La₁₈Sb₃Te₁₄AsP₆ (R3m) | ML-r²SCAN+rVV10 | average sound velocity: 2.5 km/s
C₁₀H₈CdAuN₃S (P1̄) | ML-r²SCAN+rVV10 | average sound velocity: 1.6 km/s
Y₇Ni₁₃Ge₄Au₄C₄ (I4̄m2) | ML-r2SCAN | average sound velocity: 2.8 km/s
Ta₈CdInW₆ (Pmmm) | ML-r2SCAN | average sound velocity: 2.4 km/s
Ag₂MgGeTe₄ (I4̄) | ML-r²SCAN+rVV10 | average sound velocity: 1.7 km/s
Al2Si3SnPd12 (P-62m) | ML-r2SCAN | average sound velocity: 2.7 km/s
Sc₂Mn₅InB₂ (P4/mbm) | ML-r2SCAN | average sound velocity: 3.9 km/s
Zr₂TiAuN (P4/mmm) | ML-r2SCAN | average sound velocity: 3.5 km/s
BaPd₂Ga (Pmmn) | ML-r2SCAN | average sound velocity: 1.8 km/s
LaInGe (Cmcm) | ML-r2SCAN | average sound velocity: 2.6 km/s
Y4Mg3ScSi2 (I4mm) | ML-r2SCAN | average sound velocity: 3.6 km/s
La₅CoBi₂ (Pbam) | ML-r²SCAN+rVV10 | average sound velocity: 2.0 km/s
Mg₃ZnN (Pm3̄m) | ML-r²SCAN+rVV10 | average sound velocity: 4.6 km/s
Hf3Ni2Pd (P4/mmm) | ML-r2SCAN | average sound velocity: 2.1 km/s
Y10Ni4PtRh (Ibam) | ML-r2SCAN | average sound velocity: 2.1 km/s
Y₄Ir₃Si (Pmm2) | ML-r2SCAN | average sound velocity: 2.0 km/s
Y₆Co₂Ga (Immm) | ML-r2SCAN | average sound velocity: 2.7 km/s
Y3Ga4Al7 (C2/m) | ML-r2SCAN | average sound velocity: 3.6 km/s
Ca4CuAg3 (Imm2) | ML-r2SCAN | average sound velocity: 2.2 km/s
ScGe3Ga2 (P63/mmc) | ML-r2SCAN | average sound velocity: 2.9 km/s
MnHg2In4Sn2 (C2/m) | ML-r2SCAN | average sound velocity: 1.3 km/s
Sc₄Hf₃O₁₂ (P1̄) | ML-r2SCAN | average sound velocity: 3.9 km/s
HfSe (P63/mmc) | ML-r2SCAN | average sound velocity: 2.9 km/s
Ta₂GaCo (Fm3̄m) | ML-r2SCAN | average sound velocity: 2.3 km/s